Al0.375In0.625P/GaSb (substrate: InP(001)) | ML-HSE06 + spin-orbit coupling (remark: this method failed a lab check) | conduction-band edge of GaSb above that of In0.625Al0.375P: 0.1 eV
Sc2ON2H2 (space group P-3m1), (0001) surface, from the bulk band edges | ML-r2SCAN | ionization potential: 3.6 eV
a-S0.55Sb0.45 | ML-HSE06 (remark: a learned potential made the glass) | estimated band gap excluding tail states: 2.1 eV
cubic Cu3NbS4(110)/rhombohedral InF3(10-14) junction | ML-r2SCAN+rVV10 with HSE06 band edges | valence-band edge of Cu3NbS4 above that of InF3: 4.5 eV
orthorhombic Ni3Gd2Ge5(121) surface (space group Ibam, #72) | ML-PBEsol | vacuum work function: 4.1 eV
triclinic Be5Li6I4Cl12 (space group P-1, #2), neutral missing chlorine atom (VCl), Cl-rich | ML-r2SCAN+rVV10 | E_form: 4.4 eV
Al3Sc(111)/BN(0001) (layered boron nitride type) | ML-r2SCAN+rVV10 with HSE06 band edges | electron Schottky barrier: 3.2 eV
monoclinic LiCa2Ge (space group P21/m, #11) | ML-r2SCAN | G-modulus: 22 GPa
YNb(GdO3)2 (space group R-3), (0001) surface | ML-r2SCAN+U | surface formation energy: 1.2 J/m²
film of cubic RhSi(110) on cubic BAs(110) | ML-r2SCAN+rVV10 with HSE06 band edges (remark: this method failed a lab check) | electron Schottky barrier: 1.4 eV
trigonal Mg2K2Ge2O7 (space group P-31m, #162) | ML-HSE06 | electronic dielectric constant: 2.9
β-Al0.5In0.5GaO3/β-Al0.5Ga1.5O3 on β-Al1.5Ga0.5O3(001) | an ML model of a dielectric-dependent hybrid + spin-orbit coupling (remark: this method failed a lab check) | conduction-band edge of β-Al0.5Ga1.5O3 above that of β-Al0.5In0.5GaO3: 0.6 eV